Machine-learning estimates for possibly hypothetical materials (not calculations).

We ran ML-r2SCAN+rVV10 on amorphous Ta65Ge26Si9 oxide (remark: a learned potential made the glass) and found that its formation energy is -2.71 eV/atom. When GeSiSe4 (P21, monoclinic) is calculated with ML-DFT-r2SCAN, the high-frequency dielectric constant ε∞ (r2SCAN) is 5.61. We ran ML-r2SCAN+rVV10 with HSE06 band edges on P-4m2 InGaSb2(100) [zincblende (110)] on Immm Rb2PtS2(001), fit 2 and found that its VBO (InGaSb2 − Rb2PtS2) is 0.06 eV. We ran ML-r2SCAN+D4 on the (10-14) surface of ZnGe (R-3m) and found that its vacuum work function is 4.43 eV. When Rb3AuTe(010) surface (P21/m, monoclinic) is calculated with an ML model of the study of adsorption in HSE06+D4 (starting from r2SCAN+rVV10's structures), the E_ads(S) from HSE06+D4 is -0.96 eV. We ran ML-HSE06 + spin-orbit coupling on Zn0.9375Mg0.0625S/GaP0.9375Sb0.0625 on GaAs(001) (remark: this method failed a lab check) and found that its CBO (GaP0.9375Sb0.0625 − Zn0.9375Mg0.0625S) is -0.09 eV. We ran ML-DFT-r2SCAN on Tc5RuSb (P4/mmm) and found that its bulk modulus is 246 GPa. We ran ML-r2SCAN+rVV10 on SrGdCsSe2S (Cmcm) and found that its hole effective mass mh* is 1.11 m0. When a bilayer of HfSeS4 is calculated with ML-r2SCAN+rVV10 (remark: this method failed a lab check), the interfacial work of separation is 0.264 J/m². We ran ML-HSE06 + spin-orbit coupling on the In0.5Al0.25Ga0.25As–In0.75Ga0.25As0.3125P0.6875 heterointerface (substrate: InP(001)) (remark: this method failed a lab check) and found that its VBO (In0.5Al0.25Ga0.25As − In0.75Ga0.25As0.3125P0.6875) is 0.12 eV. When Mg3GeN3(01-12) surface (R-3, rhombohedral) (from the bulk band edges) is calculated with ML-DFT-HSE06, the E_vac − E_VBM is 4.41 eV. We ran ML-DFT-HSE06 on magnesium sulfide(21-30) surface (P63/m, hexagonal) (from the bulk band edges) and found that its E_vac − E_VBM is 7.02 eV. We ran ML-DFT-r2SCAN on ScPaS4 (C2/m, monoclinic) (T = 300 K) and found that its lattice contribution to thermal conductivity in the isotopically pure limit is 7.4 W/m-K. When Yb(SeO3)Cl (Pnma, orthorhombic) (T = 300 K) is calculated with ML-DFT-r2SCAN, the lattice contribution to thermal conductivity in the isotopically pure limit is 1.89 W/m-K. We ran ML-DFT-r2SCAN on Ba2LaZrO6 (C2/m, monoclinic) and found that its modulus of rigidity is 37.7 GPa. We ran ML-r2SCAN+rVV10 on N-ended Ti3AlN(111) (antiperovskite structure) with a CuZn(110) overlayer (remark: this method failed a lab check) and found that its ideal work of separation (W_sep) is 2.75 J/m².